ML-r2SCAN+rVV10 predicts that a neutral In vacancy in BaIn2Te4 (Cccm) (In-rich) has a formation energy of 3.32 eV.

ML-DFT-r2SCAN predicts that a neutral vacant Zn site (VZn) in tetragonal ZrAu5Zn4 (P4/mmm, tetragonal) (Zn-rich conditions) has a formation energy of 0.55 eV.